Estimates for ideal, clean interfaces

When Pm-3m FeCo(110) on P-43m Cu3TaTe4(100) is calculated with ML-predicted r2SCAN+rVV10 (remark: this method failed a lab check: work of separation), the ideal work of separation (W_sep) is 1.7 J m⁻².
When P63/mmc Dy(10-11) on P21/m Pt6Si5(001) is calculated with ML-predicted r2SCAN+rVV10, the ideal work of separation (W_sep) is 4.1 J m⁻².
We ran ML-predicted r2SCAN+rVV10 on Pm-3m Pd3Sn(111) on P63/mmc LiNbO2(0001) (remark: this method failed a lab check: work of separation) and found that its ideal work of separation (W_sep) is 1.2 J m⁻².
When I41/amd Sn(101) on P63/mmc Nb2GaC(0001) is calculated with ML-predicted r2SCAN+rVV10, the ideal work of separation (W_sep) is 3.4 J m⁻².
We ran ML-predicted r2SCAN+rVV10 on TiTe₂(0001) on a BaSnF₆(112̄0) substrate (remark: this method failed a lab check: work of separation) and found that its ideal work of separation (W_sep) is 0.2 J m⁻².
We ran ML-predicted r2SCAN+rVV10 on cubic GaN(110) on a TlI(010) substrate and found that its ideal work of separation (W_sep) is 0.6 J m⁻².
When WB₂(101̄2) on a Na(110) substrate is calculated with ML-predicted r2SCAN+rVV10, the ideal work of separation (W_sep) is 1.6 J m⁻².
We ran ML-predicted r2SCAN+rVV10 on Co₂B(101) on a Li(110) substrate and found that its ideal work of separation (W_sep) is 2.6 J m⁻².
When Mo₅Ge₃(100) on a ScNbO₄(010) substrate is calculated with ML-predicted r2SCAN+rVV10 (remark: this method failed a lab check: work of separation), the ideal work of separation (W_sep) is 1.3 J m⁻².
When AlInP₂(100) [zincblende (110)] on a SrTiN₂(001) substrate is calculated with ML-predicted r2SCAN+rVV10, the ideal work of separation (W_sep) is 0.9 J m⁻².
When P63/mmc Cd(10-10) on Pm-3m PaIr3(110) is calculated with ML-predicted r2SCAN+rVV10, the ideal work of separation (W_sep) is 3.3 J m⁻².
We ran ML-predicted r2SCAN+rVV10 on Nb₅Te₄(110) on an YPo(100) substrate and found that its ideal work of separation (W_sep) is 0.6 J m⁻².
We ran ML-predicted r2SCAN+rVV10 on YSi(001) on a Co₂MnAl(110) substrate and found that its ideal work of separation (W_sep) is 2.7 J m⁻².
When TiAl(001) on an AgAlS₂(101) substrate is calculated with ML-predicted r2SCAN+rVV10 (remark: this method failed a lab check: work of separation), the ideal work of separation (W_sep) is 3 J m⁻².
When NdTe(100) on a tetragonal MoO₂(001) substrate is calculated with ML-predicted r2SCAN+rVV10, the ideal work of separation (W_sep) is 1.7 J m⁻².
We ran ML-predicted r2SCAN+rVV10 on Nb₃Si₂(110) on an Er(0001) substrate and found that its ideal work of separation (W_sep) is 3.7 J m⁻².
We ran ML-predicted r2SCAN+rVV10 on Ag(111) on a TiSi₂(010) (C54 type) substrate (remark: this method has passed no lab check, and failed one on pairs that react) and found that its separation work is 2.1 J m⁻².
When Cu(111) on a Cu₃Au(111) substrate is calculated with ML-predicted r2SCAN+rVV10, the ideal work of separation (W_sep) is 3.1 J m⁻².
When KTbS₂(0001) on a CaH₂(001) substrate is calculated with ML-predicted r2SCAN+rVV10, the ideal work of separation (W_sep) is 0.2 J m⁻².
When CaO(100) on a WO₃(001) substrate is calculated with ML-predicted r2SCAN+rVV10, the ideal work of separation (W_sep) is 0.4 J m⁻².
When InGaP₂(100) [zincblende (110)] on a KBiS₂(101̄4) substrate is calculated with ML-predicted r2SCAN+rVV10, the ideal work of separation (W_sep) is 0.6 J m⁻².
We ran ML-predicted r2SCAN+rVV10 on Ti₂AlN(0001) on a Mo₃Ge(110) substrate and found that its ideal work of separation (W_sep) is 4.7 J m⁻².
We ran ML-predicted r2SCAN+rVV10 on ZnGa₂Se₄(100) on a ZnAl₂O₄(100) substrate and found that its ideal work of separation (W_sep) is 1.2 J m⁻².
We ran ML-predicted r2SCAN+rVV10 on I4/mcm Nb5Si3(100) on Im-3m Na(110) and found that its ideal work of separation (W_sep) is 1.3 J m⁻².